Machine-learning estimates for possibly hypothetical materials:

## La3FeGaSe7 (space group P63), at 300 K
ML-DFT (r2SCAN) results
tunnelling percent of conductivity: 34.7

## Ba3Si2As4(001) surface (space group #15)
ML-r2SCAN+rVV10 results
tensile surface stress averaged over directions: 0.53 N/m

## As4P2S (space group #166)
ML-r2SCAN+D4 results
density: 4.32 g/cm³

## BaDy6Mg2 (space group C2/m)
ML-DFT (r2SCAN) results
elastic constant (C66): 23.8 GPa

## PbBi6O4(AsO4)4 (space group #2)
ML-r2SCAN shifted to the HSE06 gap results
refractive index at 589 nm: 2.18

## La6Mn6Ge5Bi2 (space group #64)
ML-DFT (r2SCAN) results
permittivity at 633 nm (ε1): 7.3

## Sc3Hf (space group #194)
ML-DFT (r2SCAN) results
interband ε2 (0.5 eV): 42.1

## Ho3Ni6Ga2 (space group #229)
ML-DFT (r2SCAN) results
states at Fermi level: 0.61 per eV per atom

## SrCaTi8O18 (space group #59)
ML-DFT (r2SCAN) results
cohesive energy: 6.70 eV/atom

## SrCa2ZnCr (space group #123)
ML-r2SCAN+rVV10 results
resistivity times mean free path along best axis: 23.4 ×10⁻¹⁶ Ω m²

## TiRh2Ag3 (space group #191)
ML-DFT (r2SCAN) results
elastic constant (C11): 226 GPa

## CaRh2As2 (space group #166)
ML-r2SCAN+rVV10 results
cohesive energy: 4.79 eV/atom